Estimates, from a fitted model

Columns: ML-estimated band gap energy [eV]; ML-estimated enthalpy of formation [eV/at.]
Tb4InGa11Ag2S25 is 2.57, -1.19
NaLa2BiSe5 is 1.23, -1.53
Rb2DyTl3Te4 is 1.27, -0.93
KScSe2 is 2.43, -1.84
SbBi9Se14 is 0.55, -0.29
CuScTe1.3Se0.7 is 0.56, -1.03
RbNaGa2GeS6 is 3.31, -1.03
Co11H2CBr11 is 1.87, -0.38
N0.2Se0.8 is 1.90, 0.32
CsSmMgTe3 is 2.04, -1.43
Ba2PdS3 is 1.12, -1.73
Tb2P2Fe2RuO13 is 1.99, -2.58
Ba2As0.93Bi1.07Se5 is 1.17, -1.17
Zr0.04AlC2.96S2NCl5 is 3.38, -0.54
Sr2MgTe3 is 3.01, -1.65
K0.25Li0.75CoPO4 is 4.23, -2.30
GeMn2Se6 is 1.30, -0.51
CsI0.99Cl0.01 is 6.06, -1.82
BaNd2HfS2F8 is 4.02, -3.81
Tl0.9Al0.95Sn0.05Se2 is 1.83, -0.83
La1.96Ce0.04Ga0.33SbS5 is 1.85, -1.67
Yb6MgZn2HgS13 is 2.33, -1.74
KMgVS4 is 1.69, -1.22
Fe2H4N is 2.14, -0.14